Surrogate-model predictions

formula & space group & case & method & result \\
\hline
MgO (magnesium monoxide) & - & Te on the O site neighboring Sb on the Mg site & surrogate HSE06 hybrid DFT & binding energy (neutral defects, positive = bound) 0.76 eV \\
baddeleyite (zirconium oxide) & - & Ta on the Zr site neighboring Cd on the Zr site & ML-predicted HSE06 hybrid DFT & binding energy (Fermi level at the host's own trapped hole's level, positive = bound) -0.04 eV \\
diamond-cubic Ge & Fd-3m & Ag on Ge's site next to Si on Ge's site & ML-predicted HSE06 hybrid DFT & binding energy (neutral defects, positive = bound) 0.03 eV \\
GaSb (gallium(III) antimonide) & - & S on the Sb site neighboring Mg on the Ga site & surrogate HSE06 hybrid DFT & binding energy ($\mathrm{Mg_{Ga}}^{-}$ + $\mathrm{S_{Sb}}^{+}$ -> ($\mathrm{Mg_{Ga}}$-$\mathrm{S_{Sb}}$)$^{0}$, positive = bound) 0.86 eV \\
GaAs (gallium monoarsenide) & - & Si on the Ga site neighboring Na on the Ga site & ML-predicted HSE06 hybrid DFT & binding energy ($\mathrm{Na_{Ga}}^{-}$ + $\mathrm{Si_{Ga}}^{+}$ -> ($\mathrm{Na_{Ga}}$-$\mathrm{Si_{Ga}}$)$^{0}$, positive = bound) 0.52 eV \\
GaP (gallium monophosphide) & - & N on the P site neighboring Be on the Ga site & ML-estimated HSE06 hybrid DFT & binding energy (Fermi level at the valence band maximum, positive = bound) 0.06 eV \\
ZnO (zinc monoxide) & - & F interstitial neighboring a C interstitial & ML-HSE06 hybrid DFT & binding energy ($\mathrm{C_{i}}^{0}$ + $\mathrm{F_{i}}^{-}$ -> ($\mathrm{C_{i}}$-$\mathrm{F_{i}}$)$^{-}$, positive = bound) 0.68 eV \\
4H-SiC & P63mc & Ru on C's site next to interstitial H & surrogate HSE06 hybrid DFT & binding energy (Fermi level at the valence band maximum, positive = bound) -0.66 eV \\
GaN (gallium mononitride) & - & N-site vacancy neighboring Nb on the Ga site & estimated HSE06 hybrid DFT & binding energy ($\mathrm{Nb_{Ga}}^{+}$ + $\mathrm{V_{N}}^{+}$ -> ($\mathrm{Nb_{Ga}}$-$\mathrm{V_{N}}$)$^{2+}$, positive = bound) 0.04 eV \\
hexagonal boron nitride & - & F interstitial neighboring a N-site vacancy & ML-estimated HSE06 hybrid DFT & binding energy ($\mathrm{V_{N}}^{+}$ + $\mathrm{F_{i}}^{0}$ -> ($\mathrm{V_{N}}$-$\mathrm{F_{i}}$)$^{+}$, positive = bound) 3.1 eV \\
alpha-SnO & P4/nmm & Ga on Sn's site next to Te on O's site & ML-estimated HSE06 hybrid DFT & binding energy ($\mathrm{Ga_{Sn}}^{-}$ + $\mathrm{Te_{O}}^{0}$ -> ($\mathrm{Ga_{Sn}}$-$\mathrm{Te_{O}}$)$^{-}$, positive = bound) 0.38 eV \\
beta-Si3N4 & P63/m & Be on Si's site next to C on N's site & surrogate HSE06 hybrid DFT & binding energy ($\mathrm{Be_{Si}}^{0}$ + $\mathrm{C_{N}}^{+}$ + h⁺ -> ($\mathrm{Be_{Si}}$-$\mathrm{C_{N}}$)$^{2+}$, positive = bound) 3.05 eV \\
o-hafnium dioxide & Pca2$_{1}$, #29 & Zr on the Hf site neighboring Na on the Hf site & estimated HSE06 hybrid DFT & binding energy ($\mathrm{Na_{Hf}}^{3-}$ + $\mathrm{Zr_{Hf}}^{0}$ -> ($\mathrm{Na_{Hf}}$-$\mathrm{Zr_{Hf}}$)$^{3-}$, positive = bound) 0.07 eV \\
θ-aluminium oxide & - & La on the Al site neighboring Hf on the Al site & ML-estimated HSE06 hybrid DFT & binding energy ($\mathrm{Hf_{Al}}^{0}$ + $\mathrm{La_{Al}}^{0}$ -> ($\mathrm{Hf_{Al}}$-$\mathrm{La_{Al}}$)$^{0}$, positive = bound) 0.35 eV \\
Cu2O & Pn-3m & La on Cu's site next to Sc on Cu's site & surrogate HSE06 hybrid DFT & binding energy ($\mathrm{La_{Cu}}^{+}$ + $\mathrm{Sc_{Cu}}^{+}$ -> ($\mathrm{La_{Cu}}$-$\mathrm{Sc_{Cu}}$)$^{2+}$, positive = bound) 0.29 eV \\
AlN (aluminium nitride) & - & Ge on the Al site neighboring As on the N site & ML-HSE06 hybrid DFT & binding energy ($\mathrm{As_{N}}^{0}$ + $\mathrm{Ge_{Al}}^{-}$ -> ($\mathrm{As_{N}}$-$\mathrm{Ge_{Al}}$)$^{-}$, positive = bound) 0.9 eV \\
2H-MoS2 & P63/mmc & C on S's site next to interstitial Li & ML-HSE06 hybrid DFT & binding energy (Fermi level in the middle of the gap, positive = bound) 1.02 eV \\
2H-tungsten(IV) sulfide & - & Sn on the W site neighboring Re on the W site & ML-HSE06 hybrid DFT & binding energy ($\mathrm{Re_{W}}^{+}$ + $\mathrm{Sn_{W}}^{2-}$ -> ($\mathrm{Re_{W}}$-$\mathrm{Sn_{W}}$)$^{-}$, positive = bound) 0.96 eV \\
bixbyite indium sesquioxide & Ia$\bar{3}$, #206 & Zn on the In site neighboring Cl on the O site & ML-HSE06 hybrid DFT & binding energy (neutral defects, positive = bound) 2.89 eV \\
HfZrO4 & Pc & La on Zr's site next to interstitial F, an ordered alloy & ML-HSE06 hybrid DFT & binding energy (neutral defects, positive = bound) 1.51 eV \\
cubic yttrium(III) oxide & - & Na on the Y site neighboring Hf on the Y site & ML-HSE06 hybrid DFT & binding energy ($\mathrm{Hf_{Y}}^{+}$ + $\mathrm{Na_{Y}}^{-}$ -> ($\mathrm{Hf_{Y}}$-$\mathrm{Na_{Y}}$)$^{0}$, positive = bound) 0.46 eV \\
cubic diamond (carbon) & - & Si at a substitutional site neighboring N at a substitutional site & ML-estimated HSE06 hybrid DFT & binding energy ($\mathrm{N_{C}}^{-}$ + $\mathrm{Si_{C}}^{0}$ -> ($\mathrm{N_{C}}$-$\mathrm{Si_{C}}$)$^{-}$, positive = bound) 1.3 eV \\
CuAu-type In$_{0.5}$Ga$_{0.5}$As & - & Ti on the Ga site neighboring P on the Ga site, alloy in an ordered configuration & ML-HSE06 hybrid DFT & binding energy (Fermi level in the middle of the gap, positive = bound) -0.24 eV \\
zinc-blende InP & F-43m & vacancy of P next to interstitial C & ML-predicted HSE06 hybrid DFT & binding energy ($\mathrm{V_{P}}^{+}$ + $\mathrm{C_{i}}^{-}$ -> ($\mathrm{V_{P}}$-$\mathrm{C_{i}}$)$^{0}$, positive = bound) 2.17 eV \\